Wherever a method is named below, the value is a machine-learned estimate of what it would give, not a calculation or measurement. Some random noise has been added.

In the ML-r2SCAN description of the H interstitial placed at the Sb-on-Ge(110) interface (remark: an idealized interface), the best-site segregation energy is -0.8 eV.
For B occupying one Si site sitting between the Eu film and the SiGe(001) surface (remark: an idealized interface), we find the ML-r2SCAN segregation energy (minimum dopant energy over interface sites minus its energy within the semiconductor) to be -1.21 eV.
In the ML-r2SCAN description of an interstitial Pd atom at the boundary between Si(110) and a film of CaGe (CrB type) (remark: an idealized interface), the interfacial segregation energy is -1.62 eV.
Method: ML-r2SCAN; property: interface segregation energy (referenced to the dopant inside the semiconductor, negative if the best interface site attracts it); structure: interstitial O at the buried interface of HfGe-covered SiGe(001) (remark: an idealized interface); value: -1.4 eV.
Q: What is the ML-r2SCAN segregation energy (dopant energy at the best interface site minus that inside the semiconductor) for an extra W atom between lattice sites at the interface that Ge(001) forms with Er3Si5 (remark: an idealized interface)? A: about -2.70 eV.
Within the ML-r2SCAN approximation, the segregation energy (minimum dopant energy over interface sites minus its energy within the semiconductor) for an extra N atom between lattice sites sitting between the amorphous Hf0.9Si0.1O1.45N0.36 film and the SiGe(001) surface (remark: an idealized interface; a learned potential made the glass) takes the value -1.58 eV.
The ML-r2SCAN result for the solute segregation energy (energy with the dopant at its preferred interface site less that with it in the semiconductor) of the Be_Si substitutional defect at the junction of Ni2Ga3 and Si(110) (remark: an idealized interface) is -1.9 eV.
